A fitted model's guesses (not calculations):

Calculations on the interface between Cu3Au (111) and tetragonal zirconia-type HfO2 (001) with ML-r2SCAN+rVV10 with HSE06 band edges yield a φBn of 1.8 eV.

With ML-r2SCAN+rVV10 with HSE06 band edges, we obtain for Tl(0001) on LiF(001) (rock salt structure) a φBn of 5.7 eV.

With ML-r2SCAN+rVV10 with HSE06 band edges, we obtain for the interface between CuAu (101) and BeAl2O4 (101) a φBn of 5.0 eV.

Calculations on Cu(111) on KBr(110) (rock salt structure) with ML-r2SCAN+rVV10 with HSE06 band edges yield a φBn of 2.3 eV.